These calculated values have been blurred a little, so none is exact

formula & symmetry & case & method & remark & result \\
\hline
wurtzite aluminum nitride & - & Zn–vacancy pair moving on the Al sublattice, net charge -4 & approximate r2SCAN & The guest and the vacancy have formal charges of one sign, so they may repel, and be kept together only by the definition & migration energy in the (0 0 1) plane 2.32 eV \\
fcc rhodium & - & Co–vacancy pair moving on the Rh sublattice & approximate r2SCAN & - & 3D migration barrier 1.37 eV \\
wurtzite GaN & P63mc & interstitial N & approximate HSE06 & - & trap level E$_{t}$ − E$_{v}$ (3+/2+) 0.19 eV \\
rhombohedral lanthanum aluminate & - & interstitial Cu diffusion, singly positive & approximate r2SCAN & - & 3D migration barrier 1.01 eV \\
h-boron nitride & P6$_{3}$/mmc & substitutional Al on the B site neighboring substitutional O on the N site & approximate HSE06 & - & binding energy of the complex ((Al$_{B}$–O$_{N}$)$^{0}$ from Al$_{B}^{0}$ + O$_{N}^{0}$, positive means attraction) 1.75 eV \\
hafnium silicate & I4$_{1}$/amd & substitutional P on the Si site neighboring a missing Hf atom & approximate HSE06 & the host may rearrange around P_Si–v_Hf(+2); the host may rearrange around P_Si–v_Hf(+1); P_Si–v_Hf can rearrange into a lower defect & trap level E$_{t}$ − E$_{v}$ (2+/+) 1.3 eV \\
3C-silicon carbide & - & substitutional Al on the Si site neighboring substitutional B on the C site & approximate HSE06 & - & trap depth E$_{c}$ − E$_{t}$ (−/2−) 0.49 eV \\
m-zirconia & - & substitutional Cl on the O site neighboring substitutional N on the O site & approximate HSE06 & Cl_O–N_O(+6) may not be converged & binding energy of the complex ((Cl$_{O}$–N$_{O}$)$^{6+}$ from Cl$_{O}^{+}$ + N$_{O}^{5+}$, positive means attraction) 0.31 eV \\
diamond-cubic silicon & - & interstitial Ru diffusion, net charge 0, unpaired electrons: 2 & approximate HSE06 & By the program's test, r2SCAN's top is a crossing of two electronic states, and not a smooth saddle & 3D migration barrier 1.3 eV \\
diamond-cubic germanium & - & In on a lattice site neighboring P on a lattice site & approximate HSE06 & - & binding energy of the complex (neutral defects, positive means attraction) 1.37 eV \\
bixbyite yttrium oxide & - & substitutional F on the O site neighboring substitutional Zr on the Y site & approximate HSE06 & - & binding energy of the complex ((F$_{O}$–Zr$_{Y}$)$^{+}$ from F$_{O}^{0}$ + Zr$_{Y}^{+}$, positive means attraction) 0.24 eV \\
IGZO & P2/m & substitutional F on the O site neighboring substitutional Sn on the In site, ordered alloy & approximate HSE06 & - & binding energy of the complex ((F$_{O}$–Sn$_{In}$)$^{2+}$ from F$_{O}^{+}$ + Sn$_{In}^{+}$, positive means attraction) 0.24 eV \\
beta-gallium oxide & - & substitutional Ca on the Ga site neighboring substitutional In on the Ga site & approximate HSE06 & - & binding energy of the complex ((Ca$_{Ga}$–In$_{Ga}$)$^{+}$ from Ca$_{Ga}^{+}$ + In$_{Ga}^{0}$, positive means attraction) -0.22 eV \\
bcc tantalum & - & Ti–vacancy pair moving on the Ta sublattice & approximate r2SCAN & - & 3D migration barrier 0.74 eV \\
HZO & Pc & substitutional Y on the Zr site neighboring a missing O atom, ordered alloy & approximate HSE06 & - & binding energy of the complex ((Y$_{Zr}$–v$_{O}$)$^{-}$ from Y$_{Zr}^{-}$ + v$_{O}^{0}$, positive means attraction) -0.22 eV \\
alpha-alumina & - & substitutional C on the O site neighboring substitutional Si on the Al site & approximate HSE06 & - & binding energy of the complex ((C$_{O}$–Si$_{Al}$)$^{3+}$ from C$_{O}^{2+}$ + Si$_{Al}^{+}$, positive means attraction) 0.12 eV \\
baddeleyite-type hafnium oxide & - & substitutional La on the Hf site neighboring a missing O atom & approximate HSE06 & - & binding energy of the complex (neutral defects, positive means attraction) 4.29 eV \\
beta-silicon nitride & P6$_{3}$/m & substitutional Al on the Si site neighboring interstitial O & approximate HSE06 & - & binding energy of the complex ((Al$_{Si}$–O$_{i}$)$^{-}$ from Al$_{Si}^{-}$ + O$_{i}^{0}$, positive means attraction) 0.53 eV \\
cubic scandium oxide & - & substitutional F on the O site neighboring substitutional F on the O site & approximate HSE06 & - & trap depth E$_{c}$ − E$_{t}$ (2+/0) 0.57 eV \\
CaF2 & Fm-3m & Na on Ca's site next to a vacancy of F & approximate HSE06 & - & trap level E$_{t}$ − E$_{v}$ (0/−) 7.94 eV \\
MgO & Fm-3m & As migration by the interstitial mechanism, rock-salt, charge +3 & approximate r2SCAN & - & 3D migration barrier 2.04 eV \\
2H-tungsten diselenide & - & substitutional O on the Se site neighboring substitutional Re on the W site & approximate HSE06 & the donor level of Re_W is probably too deep & binding energy of the complex ((O$_{Se}$–Re$_{W}$)$^{-}$ from O$_{Se}^{0}$ + Re$_{W}^{-}$, positive means attraction) 0.1 eV \\
hexagonal lanthanum oxide & - & substitutional N on the O site neighboring substitutional Sr on the La site & approximate HSE06 & N_O–Sr_La(+6) may not be converged; the host may rearrange around N_O–Sr_La(+4); N_O–Sr_La(+4) may not be converged & trap level E$_{t}$ − E$_{v}$ (6+/4+) 0.62 eV \\
wurtzite ZnO & P63mc & N on O's site next to interstitial Li & approximate HSE06 & N_O–Li_i(+4) may not be converged & trap level E$_{t}$ − E$_{v}$ (4+/+) -0.55 eV \\